Estimates, from a fitted model

Columns: ML-estimated high-frequency dielectric constant; ML-estimated band gap [eV]; ML-estimated Debye temperature [K]
Sb4Ge3: 24.2 0.36 220
TbSbO4: 3.81 4.09 420
Cs2BaBr4: 2.90 6.51 140
AlGa2Sb3: 12.5 1.06 280
MnBi0.07Sb1.93Te4: 30.3 0.17 160
BeF4: 1.97 5.97 270
V0.08Ti0.92O2 [P6_322]: 6.2 2.82 670
CrF6 (chromium hexafluoride): 2.68 3.07 230
Gd0.14Sm0.86ScO3: 4.34 5.60 520
ZnMg3S4: 4.10 4.49 360
KGaS2 (potassium thiogallate): 4.07 3.65 250
ZnHo2S4 [Fd-3m]: 5.4 2.50 280
La3BiS0.3O5.7: 4.69 2.78 310
SnZr0.15Ti0.85O3 [P4mm]: 5.9 2.23 330
Pb0.51Sn0.49Te: 39.7 0.06 180
Sr2In12Mg2O22: 3.89 3.67 410
KEr4S4BrO5: 4.52 2.79 280
GaZrLuCaO6: 3.94 5.05 490
Al0.64In0.1248Ga0.23Sn0.0052N: 4.57 4.10 710
AsMnPrS: 9.6 0.79 250
RuO0.1S1.85: 13.3 1.37 530
LiGd3Cl10: 3.35 5.53 220
Ti4Cu3ZnO12: 6.1 1.84 570
Al1.8Fe0.2O3 [C2/m]: 3.15 4.15 860
CoSbAs0.25P0.75: 27.4 0.31 450
Dy2Ti1.4Ru0.6O7: 5.3 1.61 470
Sr0.97Zn0.03As2: 11.1 0.98 250
In0.98Ir0.02O: 6.3 1.76 300
MnBi0.2Sb1.8Te4: 30.0 0.18 170
AgFeO1.85N0.15: 6.4 1.69 310
Cr0.6In0.4BaS2 [R3m]: 6.3 1.31 220
CdP2Se6 [R3]: 7.0 2.04 160